The (010) surface of Sc3Ag4RhSe8 (P212121) was studied in ML-DFT (r2SCAN), where its ionization potential (IP) equals 5.7 eV.
Sn(100) on YAlO3(100) (orthorhombic perovskite structure) was studied in ML-r2SCAN+rVV10 with HSE06 band edges, where its n-type SBH equals 3.2 eV.
Ti₃Ir on top of α-Ga₂O₃(0001) was studied in ML-r2SCAN with HSE06 band edges (remark: this method failed a lab check), where its n-type SBH equals 0.0 eV.
Within ML-r2SCAN with hybrid band edges, 4H-SiC with a Sr₀.₆B₀.₄O₁.₂ overlayer (remark: a learned potential made the glass; this method failed a lab check) is found to have a CBO (barrier for electrons) of 0.3 eV.
Within ML-DFT (r2SCAN), Ba₂Au₃Zn₄Ge (P4̄m2) is found to have a shear modulus of 16 GPa.
CuZn(110) on B-ended W2B(001) (CuAl2 structure) was studied in ML-r2SCAN+rVV10 (remark: this method failed a lab check), where its separation work equals 3.1 J m-2.
Sr₄Hf₂AlCrO₁₂ (P4mm) was studied in ML-r2SCAN+U, where its hole mass equals 2.6 m_0.
Within ML-r2SCAN+rVV10, NiPSe₃ (C2/m) (at 300 K) is found to have a κL (isotopically pure) of 8 W m⁻¹ K⁻¹.
Within ML-r2SCAN+rVV10, Cs₂TiTe₃ (C2/m) is found to have a shear modulus of 5 GPa.
Within ML-r2SCAN+rVV10, LiAgSe₂ (P2₁/c) (temperature: 300) is found to have a r2SCAN-BTE orientationally averaged lattice thermal conductivity at room temperature in the isotopically pure limit of 0.9 W m⁻¹ K⁻¹.
a-Te-S-Si (36 at.% S and 20 at.% Si, balance Te) was studied in ML-DFT (r2SCAN) (remark: a learned potential made the glass), where its static dielectric constant equals 13.
Within ML-RPBE, PtIr(011) surface (Pnma) is found to have an adsorption energy of atomic hydrogen at the GGA-RPBE level of -0.4 eV.
Zn₂InSn₂SbAs₄(001) surface (Pmm2) was studied in ML-r2SCAN+rVV10, where its surface formation energy equals 0.7 J m-2.
Within an ML model of a calculation of effective masses (r2SCAN on HSE06's structure, without spin-orbit coupling), YGa₃N₄ (P4̄3m) is found to have an average hole effective mass of 2.0 m_0.
Within ML-r2SCANh, Ta₄FeNi₈As₂O₁₉ (P2₁2₁2₁) (remark: without LO-TO splitting) is found to have a highest phonon wavenumber at q = 0 (without LO–TO splitting) of 849 cm^-1.
Within ML-DFT (r2SCAN), SrAgP(101̄1) surface (P6₃/mmc) (from the bulk band edges) is found to have an ionization potential (IP) of 2.2 eV.